Estimates, from a fitted model

For each compound: ML-estimated E_g [eV]; ML-estimated CTE [10⁻⁶/K]; ML-estimated highest zone-center phonon frequency [cm⁻¹]; ML-estimated formation enthalpy [eV per atom]
K0.5Rb1.5SrGe2Se6 2.23, 21, 320, -1.08
Lu0.08Sc0.92TlTe2 0.61, 17, 210, -1.04
Sn2AgCu3O6 1.90, 5.9, 730, -1.13
LaCoF5 4.70, 15, 570, -3.49
Cs0.96Rb0.04Ga2AgSe4 1.96, 16, 280, -0.83
CoP1.9As0.1 0.32, 8, 490, -0.49
LaBTe0.85W0.15O6 4.03, 6.8, 1100, -2.53
Ge2Sb2Te4S 0.65, 17, 230, -0.21